Sr3SeO6 [Cmc21]; ML-r²SCAN; static permittivity 9.9
Zn3Te2Se [P2_1]; ML-r2SCANh; static permittivity 9.7
Sc4Al6O15 [P-31m]; ML-r2SCAN+rVV10; static permittivity 11.9
MgFe2O4 [Cmcm]; ML-r2SCAN+U and HSE06; static permittivity 35.0
Ba2SbF [R-3m]; ML-HSEsol; static permittivity 18.3
CaAgLaSe3 [R-3]; ML-r²SCAN; static permittivity 15.1
MgVO3 [Cmcm]; ML-r2SCAN, with HSE06's ε∞; static permittivity 5.79
gold(III) bromide (AuBr3) [P2_1/c]; ML-r2SCAN+rVV10; static permittivity 7.3